| Crystal | Space group | Case | Functional | Remark | Formation energy with Fermi level at valence band top (charge 0) [eV] |
|---|---|---|---|---|---|
| In$_2$AlAs$_3$ (indium aluminum arsenide) | I-4m2 | In$_{\mathrm{i}}$ center, in the growth that favours it most | ML-r2SCAN+rVV10 with HSE06 band edges | further charges may be stable | 3.16 |
| MgSiAs$_2$ | I-42d | Li$_{\mathrm{Mg}}$ center, in the growth that favours it most | ML-r2SCAN with HSE06 band edges | further charges may be stable | 1.21 |
| zircon-type YVO$_4$ | - | Zr$_{\mathrm{Y}}$ center, in the growth that favours it most | ML-r2SCAN with HSE06 band edges | further charges may be stable | 0.60 |
| YBi3Te6 | P21/m | Y on Bi's site, in the growth that favours it most | ML-r2SCAN+rVV10 with HSE06 band edges | further charges may be stable | 0.06 |
| Sr3As4 | Fdd2 | C on As's site, in the growth that favours it most | ML-r2SCAN+rVV10 with HSE06 band edges | further charges may be stable | 3.39 |
| ZrS$_2$ (zirconium sulfide) | R-3m | Al$_{\mathrm{Zr}}$ center, in the growth that favours it most | ML-r2SCAN+rVV10 with HSE06 band edges | further charges may be stable | 1.66 |
| Ga3BP4 | P-43m | Ge on B's site, in the growth that favours it most | ML-r2SCAN with HSE06 band edges | further charges may be stable | 1.46 |
| ordered In$_{1.5}$Al$_{0.5}$O$_3$ | R-3 | Mg$_{\mathrm{Al}}$ center, in the growth that favours it most | ML-r2SCAN with HSE06 band edges | further charges may be stable | 2.11 |
| Li2CoGeS4 | Pc | Ni on Co's site, in the growth that favours it most | ML-r2SCAN+rVV10 with HSE06 band edges | further charges may be stable | 0.34 |
| SnOS | P2$_1$/c | O$_{\mathrm{i}}$ center, in the growth that favours it most | ML-r2SCAN+rVV10 with HSE06 band edges | further charges may be stable | 1.92 |
| Sr$_8$Ca$_7$AuO$_{16}$ (strontium calcium gold oxide) | C2/m | Au$_{\mathrm{Ca}}$ center, in the growth that favours it most | ML-r2SCAN with HSE06 band edges | further charges may be stable | 1.84 |
| tetragonal ordered In0.5Al0.5P | I-42d | Tb dopant on an In site, growth conditions most conducive to defect formation | ML-r2SCAN with HSE06 band edges | further charges may be stable | 1.75 |
| Sr$_2$Ge$_2$Se$_5$ | P2$_1$/c | N$_{\mathrm{Se}}$ center, in the growth that favours it most | ML-r2SCAN+rVV10 with HSE06 band edges | further charges may be stable | 2.82 |
| Ba$_2$MgTe$_3$ (barium magnesium telluride) | P-1 | S$_{\mathrm{Te}}$ center, in the growth that favours it most | ML-r2SCAN+rVV10 with HSE06 band edges | further charges may be stable | 0.43 |
| K$_2$CdO$_2$ (potassium cadmium oxide) | Pbcn | Cl$_{\mathrm{O}}$ center, in the growth that favours it most | ML-r2SCAN with HSE06 band edges | further charges may be stable | 2.27 |
| KNaLaNbO$_5$ | P4/nmm | As$_{\mathrm{La}}$ center, in the growth that favours it most | ML-r2SCAN with HSE06 band edges | further charges may be stable | 1.77 |
| ordered WSe$_{1.5}$S$_{0.5}$ | P3m1 | Te$_{\mathrm{S}}$ center, in the growth that favours it most | ML-r2SCAN+rVV10 with HSE06 band edges | further charges may be stable | 0.12 |
| Al$_6$Ge$_4$Te$_6$S$_7$ | I4mm | Br$_{\mathrm{S}}$ center, in the growth that favours it most | ML-r2SCAN with HSE06 band edges | further charges may be stable | 1.39 |
| Hf$_2$ON$_2$ | I4/mmm | F$_{\mathrm{O}}$ center, in the growth that favours it most | ML-r2SCAN with HSE06 band edges | further charges may be stable | 1.72 |
| Cu2ZnSiS4 | I-42m | Al on Zn's site, in the growth that favours it most | ML-r2SCAN with HSE06 band edges | further charges may be stable | 1.99 |
| paralstonite Ba$_{0.5}$Ca$_{0.5}$CO$_3$ | - | Mn$_{\mathrm{Ca}}$ center, in the growth that favours it most | ML-r2SCAN with HSE06 band edges | further charges may be stable | 0.05 |
| GaP (gallium phosphide) | F-43m | Pr$_{\mathrm{Ga}}$ center, in the growth that favours it most | ML-r2SCAN with HSE06 band edges | further charges may be stable | 2.90 |
| Cd$_2$GeP$_4$ | Pnma | C$_{\mathrm{P}}$ center, in the growth that favours it most | ML-r2SCAN with HSE06 band edges | further charges may be stable | 2.70 |
| 2MC-Sb$_5$O$_7$I | - | F$_{\mathrm{O}}$ center, in the growth that favours it most | ML-r2SCAN with HSE06 band edges | further charges may be stable | 1.41 |